Surrogate-model predictions

rhombohedral LaAlO3, nearest-neighbour pair of Fe substituting for La and Ta at a site normally held by Al by ML-predicted HSE06 (remark: shallow levels aren't counted) → ε(0/-1) − E_V 4.64 eV
β-Si3N4, nearest-neighbour configuration of a single Sr atom replacing Si and Sn on the Si sublattice by estimated HSE06 (remark: shallow levels aren't counted) → -1/-2 ionization level above the VBM 2.27 eV
monoclinic ZrO2, N atom at an interstitial site paired with interstitial O by ML-HSE06 (remark: shallow levels aren't counted) → transition level above valence band (+3/+2) 1.19 eV
α-quartz SiO2, nearest-neighbor pair of a Li_i interstitial and substitutional Re on the Si sublattice by ML-HSE06 (remark: shallow levels aren't counted) → location of ε(-1/-2) above the valence band edge 7.59 eV
silicon, Li_i defect adjacent to C at an interstitial site by ML-HSE06 (remark: shallow levels aren't counted) → thermodynamic charge transition level (0/-1) from the valence band 1.05 eV
fluorite CeO2, one As atom in place of a host O atom immediately neighbouring Zr on the Ce sublattice by ML-HSE06 (remark: shallow levels aren't counted) → thermodynamic charge transition level (+7/+5) from the valence band 0.92 eV
beta-Ga2O3 [C2/m], Li at an interstitial site next to Ti at a site normally held by Ga by surrogate HSE06 (remark: shallow levels aren't counted) → +2/+1 level, VBM-referenced 3.11 eV
monoclinic HfO2 [P21/c], interstitial Li atom adjacent to one Hf atom in place of a host O atom by ML-estimated HSE06 (remark: shallow levels aren't counted) → -1/-3 charge-state transition energy above the VBM 5.63 eV